ML-r²SCAN predicts that Cu2BeSnSe2Te2 in P1, triclinic (remark: without LO-TO splitting) has a top zone-centre optical mode of 458 cm⁻¹. ML-r²SCAN gives CaTa3O6 in Immm a compression modulus of 202 GPa. ML-r²SCAN predicts that Sc4MgIn5 in P4/mmm, tetragonal has an estimated band gap E_g of 0.00 eV. ML-r2SCAN+rVV10 predicts that Ca4TiSb4 in P42/nmc, tetragonal has an effective mass of holes of 0.64 m_0. ML-r²SCAN predicts that NbFeAl in Imma, orthorhombic has a plasma frequency ω_p of 2.43 eV. ML-r2SCAN+rVV10 predicts that the ML ZrNCl/NbC (100) interface has an unrelaxed W_sep of 0.64 J/m². ML-HSE06 gives Ca2Pb7O16 in P-4b2, tetragonal a static dielectric constant κ of 16.9. ML-r2SCAN with hybrid band edges predicts that amorphous Be0.7Hf0.3O1.3 on GaN (remark: a learned potential made the glass; this method failed a lab check) has a conduction band step from GaN to Be0.7Hf0.3O1.3 of 2.47 eV. ML-r²SCAN gives Sc4As2O9 in P1, triclinic an effective mass of holes of 5.6 m_0. ML-r2SCAN+rVV10 predicts that amorphous B0.51Si0.49OxNy (N/(N+O) = 0.05) (remark: a learned potential made the glass) has an E of 43.2 GPa. ML-HSE06 on a learned potential's paths predicts that Hg migration by the interstitial mechanism in HgTe in F-43m (charge: 2, path: the easiest) has a migration barrier E_m of 0.40 eV. ML-r²SCAN predicts that CrCo3Ni2 in C2/m, monoclinic has a compression modulus of 186 GPa. ML-r2SCAN with HSE06's shift predicts that amorphous La0.73Zr0.27O1.635 (remark: a learned potential made the glass; this method failed a lab check) has an estimated E_Tauc of 5.09 eV. ML-r²SCAN gives an IrGe contact on AlSb (001) a specific interface energy γ_i of 0.37 J/m². ML-r2SCAN with HSE06 band edges gives Li_Ca in Ca4SiP4 in P21/c, monoclinic (remark: further charges may be stable) a charge-state transition level (−1/0) referenced to the VBM of 0.27 eV. ML-r2SCANh gives Li2MoO4 in Pna21, orthorhombic (remark: without LO-TO splitting) a top zone-centre optical mode of 962 cm⁻¹. ML-r²SCAN gives RuAuSi2 in Pmmn, orthorhombic a G of 67 GPa. ML-r2SCAN+rVV10 with HSE06 band edges gives F-43m GaP (110)/Pnma LaScO3 (001) a valence band step from LaScO3 to GaP of 2.77 eV. an ML model of a dielectric-dependent hybrid + SOC predicts that the AgNbO3–CaZrO3 heterointerface, coherently strained to (001)-oriented CaHfO3 (remark: this method failed a lab check) has a conduction band step from AgNbO3 to CaZrO3 of 2.73 eV. ML-r2SCAN with HSE06's shift gives amorphous Bi0.49Zn0.35Hf0.16O1.405 (remark: a learned potential made the glass; this method failed a lab check) an estimated E_Tauc of 3.23 eV. ML-r2SCAN with hybrid band edges gives amorphous Sc0.7Zr0.3O1.65 on GaN (remark: a learned potential made the glass; this method failed a lab check) a conduction band step from GaN to Sc0.7Zr0.3O1.65 of 1.60 eV. ML-r2SCAN+rVV10 gives the Pb (001)/MgCO3 (10−14) (calcite structure) interface (remark: this method failed a lab check) a W_sep of 0.28 J/m². ML-r²SCAN gives Er3Nb5Fe3Ni7Mo4 in P4/mmm, tetragonal (remark: 4f levels left out) an estimated band gap E_g of 0.00 eV. ML-r2SCAN+rVV10 with HSE06 band edges gives monolayer arsenene on CoSi2(110) (remark: this method failed a lab check) an n-SBH of 0.74 eV.